Learned estimates of DFT results for real and hypothetical materials (not simulated directly).

Task: estimate the ML-r²SCAN result for a film of TaOs on amorphous SiO2 (remark: a learned potential made the glass; this method failed a lab check).
Answer: effective work function (EWF) 4.17 eV

Task: estimate the ML-r²SCAN result for Fe3Ca on amorphous Al2O3 with 4.5 O/nm² between them (remark: a learned potential made the glass; this method failed a lab check).
Answer: effective work function (EWF) 3.46 eV

Q: What does ML-r²SCAN give for CaZr on amorphous HfO2 with 2 O/nm² between them (remark: a learned potential made the glass; this method failed a lab check)?
A: The effective work function (EWF) is 3.31 eV.

Q: What does ML-r²SCAN give for a film of crystalline RuTi on amorphous Al2O3 (remark: a learned potential made the glass; this method failed a lab check)?
A: The effective work function (EWF) is 4.12 eV.

Task: estimate the ML-r²SCAN result for a film of crystalline Tc3Pt on amorphous ZrO2 (remark: a learned potential made the glass; this method failed a lab check).
Answer: effective work function (EWF) 4.44 eV

Q: What does ML-r²SCAN give for a film of largely disordered Zr3Ni on amorphous ZrO2 (remark: a learned potential made the glass; this method failed a lab check)?
A: The effective work function (EWF) is 3.62 eV.

Task: estimate the ML-r²SCAN result for a film of largely disordered ZnZr on amorphous HfSiO4 (remark: a learned potential made the glass; this method failed a lab check).
Answer: effective work function (EWF) 3.90 eV

Q: What does ML-r²SCAN give for La3Pt on amorphous HfO2 (remark: a learned potential made the glass; this method failed a lab check)?
A: The effective work function (EWF) is 3.28 eV.

Q: What does ML-r²SCAN give for a film of Fe3Sr on amorphous HfO2 (remark: a learned potential made the glass; this method failed a lab check)?
A: The effective work function (EWF) is 3.29 eV.

Q: What does ML-r²SCAN give for Co3Ba on amorphous HfO2 (remark: a learned potential made the glass; this method failed a lab check)?
A: The effective work function (EWF) is 3.34 eV.

Q: What does ML-r²SCAN give for Sc3Co on amorphous ZrO2 (remark: a learned potential made the glass; this method failed a lab check)?
A: The effective work function (EWF) is 3.58 eV.

Q: What does ML-r²SCAN give for a film of Hf3Be on amorphous SiO2 (remark: a learned potential made the glass; this method failed a lab check)?
A: The effective work function (EWF) is 3.69 eV.

Task: estimate the ML-r²SCAN result for a film of Rh3Ba on amorphous ZrO2 (remark: a learned potential made the glass; this method failed a lab check).
Answer: effective work function (EWF) 3.68 eV

Q: What does ML-r²SCAN give for VZr on amorphous ZrO2 (remark: a learned potential made the glass; this method failed a lab check)?
A: The effective work function (EWF) is 3.73 eV.

Task: estimate the ML-r²SCAN result for Nb3Pd on amorphous Al2O3 (remark: a learned potential made the glass; this method failed a lab check).
Answer: effective work function (EWF) 4.05 eV

Q: What does ML-r²SCAN give for a film of HfIn on amorphous ZrO2 (remark: a learned potential made the glass; this method failed a lab check)?
A: The effective work function (EWF) is 3.78 eV.

Q: What does ML-r²SCAN give for crystalline Hf3MoN4 on amorphous HfO2 (remark: a learned potential made the glass; this method failed a lab check)?
A: The effective work function (EWF) is 3.70 eV.

Task: estimate the ML-r²SCAN result for a film of crystalline NiW on amorphous ZrO2 (remark: a learned potential made the glass; this method failed a lab check).
Answer: effective work function (EWF) 4.06 eV

Q: What does ML-r²SCAN give for a film of crystalline Mo3W on amorphous SiO2 (remark: a learned potential made the glass; this method failed a lab check)?
A: The effective work function (EWF) is 4.16 eV.

Q: What does ML-r²SCAN give for La3Ru on amorphous SiO2 (remark: a learned potential made the glass; this method failed a lab check)?
A: The effective work function (EWF) is 3.04 eV.

Task: estimate the ML-r²SCAN result for a film of crystalline Ti3Hf on amorphous HfO2 (remark: a learned potential made the glass; this method failed a lab check).
Answer: effective work function (EWF) 3.59 eV

Q: What does ML-r²SCAN give for ScTa on amorphous HfSiO4 (remark: a learned potential made the glass; this method failed a lab check)?
A: The effective work function (EWF) is 3.76 eV.

Q: What does ML-r²SCAN give for a film of Os3Ir on amorphous HfO2 (remark: a learned potential made the glass; this method failed a lab check)?
A: The effective work function (EWF) is 4.46 eV.

Task: estimate the ML-r²SCAN result for a film of Bi3Pd on amorphous HfO2 (remark: a learned potential made the glass; this method failed a lab check).
Answer: effective work function (EWF) 4.43 eV

Q: What does ML-r²SCAN give for a film of V3Pt on amorphous HfO2 (remark: a learned potential made the glass; this method failed a lab check)?
A: The effective work function (EWF) is 3.96 eV.

Q: What does ML-r²SCAN give for a film of crystalline NbIr on amorphous ZrO2 (remark: a learned potential made the glass; this method failed a lab check)?
A: The effective work function (EWF) is 4.07 eV.

Task: estimate the ML-r²SCAN result for crystalline MoRu on amorphous SiO2 (remark: a learned potential made the glass; this method failed a lab check).
Answer: effective work function (EWF) 4.32 eV

Q: What does ML-r²SCAN give for crystalline AuTiN2 on amorphous ZrO2 with 7 O/nm² between them (remark: a learned potential made the glass; this method failed a lab check)?
A: The effective work function (EWF) is 5.19 eV.

Q: What does ML-r²SCAN give for Nb3Al on amorphous HfO2 (remark: a learned potential made the glass; this method failed a lab check)?
A: The effective work function (EWF) is 3.70 eV.

Q: What does ML-r²SCAN give for a film of largely disordered Pb3Cu on amorphous ZrO2, with 2 interfacial O atoms per nm² (remark: a learned potential made the glass; this method failed a lab check)?
A: The effective work function (EWF) is 4.44 eV.

Task: estimate the ML-r²SCAN result for a film of crystalline WN on amorphous HfSiO4, with 2 interfacial O atoms per nm² (remark: a learned potential made the glass; this method failed a lab check).
Answer: effective work function (EWF) 4.60 eV

Task: estimate the ML-r²SCAN result for a film of crystalline Pt3HfN4 on amorphous Al2O3 (remark: a learned potential made the glass; this method failed a lab check).
Answer: effective work function (EWF) 4.82 eV